Calculated results with some random noise added

Formula	Space group	Case	Functional	Remark	Result
β-Si3N4	P63/m	Ge on Si's site next to P on Si's site	approximate HSE06	-	E_B (neutral) 0.14 eV
bulk hexagonal BN	-	C_N-V_B pair	approximate HSE06	C_N–v_B can rearrange into a lower defect; v_B can rearrange into a lower defect	binding energy (Fermi level at mid-gap) 1.21 eV
C	Fd-3m	nearest-neighbor pair of a C_i interstitial and N at a C site	approximate HSE06	-	binding energy (positive if they attract) (between neutral defects) 6.04 eV
bixbyite In2O3	-	carbon replacing an oxygen atom next to a tin atom occupying an indium site	approximate HSE06	C_O–Sn_In(+7) has rearranged away from the named sites; C_O–Sn_In(+7) may not be converged; C_O(+6) may not be converged	binding energy (positive if they attract) (C_O(+6) + Sn_In(+1) → C_O–Sn_In(+7)) -2.56 eV
bulk 2H-WSe2	-	nearest-neighbor pair of a W vacancy and an O_Se substitution	approximate HSE06	-	energy lowering upon pairing, O_Se(0) + v_W(0) → O_Se–v_W(0) 0.4 eV
crystalline InGaZnO4, with Ga and Zn ordered in rows	-	F_O-Si_Ga pair	approximate HSE06	-	energy gain upon F_O(+1) + Si_Ga(+1) → F_O–Si_Ga(+2) -0.4 eV
β-Ga2O3	-	C on O's site next to Sn on Ga's site	approximate HSE06	-	binding energy, neutral complex from neutral partners 1.48 eV
wurtzite GaN	P63mc	nearest-neighbor pair of a F_i interstitial and substitutional Mn on the Ga sublattice	approximate HSE06	Mn_Ga–F_i can rearrange into a lower defect; F_i can rearrange into a lower defect	energy gain upon Mn_Ga(+1) + F_i(-1) → Mn_Ga–F_i(0) 1.41 eV
4H-SiC	-	O interstitial beside an Al atom occupying a Si site	approximate HSE06	-	complex binding energy for total charge +1 1.31 eV
hafnon, HfSiO4	-	single Si atom replacing Hf and the N-on-O substitution side by side	approximate HSE06	-	energy gain upon N_O(-1) + Si_Hf(-2) → N_O–Si_Hf(-3) -0.33 eV
wurtzite AlN	P63mc	Ti_Al-Y_Al pair	approximate HSE06	-	binding energy (positive if they attract) (Ti_Al(0) + Y_Al(0) → Ti_Al–Y_Al(0)) -0.51 eV
monoclinic HfO2	-	complex of Mg substituting for Hf and Sc substituting for Hf	approximate HSE06	-	E_B (neutral) 0.49 eV
HfZrO4	Pc	substitutional aluminum on the hafnium sublattice paired with a N_O substitution, an ordered alloy	approximate HSE06	Al_Hf–N_O(+4) has rearranged away from the named sites; the host may rearrange around N_O(+5); N_O(+5) may not be converged	binding energy (positive if they attract) (Al_Hf(-1) + N_O(+5) → Al_Hf–N_O(+4)) 3.29 eV
bulk 2H-WS2	-	Mo on W's site next to O on S's site	approximate HSE06	-	binding energy for all-neutral constituents 0.16 eV
molybdenite (MoS2)	P63/mmc	N on S's site next to a vacancy of Mo	approximate HSE06	N_S–v_Mo can rearrange into a lower defect	binding energy (attraction positive) for N_S(0) + v_Mo(0) → N_S–v_Mo(0) 0.34 eV
bixbyite Y2O3	-	first-neighbour pair formed by the F-on-O substitution and the H interstitial	approximate HSE06	-	binding energy (positive if they attract) (between neutral defects) 3.5 eV